Calculated results with some random noise added

Q: What does approximate HSE06 give for As on N's site next to interstitial Be in wurtzite GaN (P63mc)?
A: The fixed-charge binding energy (q = +2) is 0.26 eV.

Task: estimate the approximate HSE06 result for a complex of an Al atom occupying a Ga site and Ge on the Ga site in β-Ga2O3.
Answer: equilibrium binding energy at mid-gap -0.04 eV

Task: estimate the approximate HSE06 result for the Si_Hf-Ti_Hf complex in hafnon, HfSiO4.
Answer: binding energy when E_F lies at mid-gap 0.09 eV